Machine-learning estimates, not calculations

According to ML-estimated HSE06, v_Al-mediated Na_Al diffusion in θ-aluminum(III) oxide (#12) (5- charge state) has a migration barrier of 2.65 eV.